Approximate values: calculated results with some random noise added.

The predicted work of interfacial separation for Pnma Ni3B(010) on R-3m YOF(0001) (remark: this method failed a lab check: work of separation), using approximate r2SCAN+rVV10, is 0.7 J m⁻².
The approximate r2SCAN+rVV10 value of the work of interfacial separation for the Pt₃Ge₂(100) [Pnma]/LuPd(110) [Pm-3m] interface is 3.7 J m⁻².
The approximate r2SCAN+rVV10 functional places the work of interfacial separation for the SrGa₄(112) [I4/mmm]/RbIO₃(11-20) [R3m] interface (remark: this method failed a lab check: work of separation) at 0.4 J m⁻².
In this work, the work of interfacial separation for the K₃Sb(0001) [P6₃/mmc]/MoSe₂(0001) [P6₃/mmc] interface at the approximate r2SCAN+rVV10 level is 0.6 J m⁻².
If you need the work of interfacial separation for the CuInO₂(01-12) [R-3m]/PbSe(110) [Fm-3m] interface, approximate r2SCAN+rVV10 gives 1.15 J m⁻².
The approximate r2SCAN+rVV10 work of interfacial separation for the BaAg₂(011) [Imma]/Ca₂SnO₄(010) [Pbam] interface (remark: this method failed a lab check: work of separation) is about 1.72 J m⁻².
For the work of interfacial separation of the PbSe(100) [Fm-3m]/RbCl(100) [Fm-3m] interface, approximate r2SCAN+rVV10 yields 0.29 J m⁻².
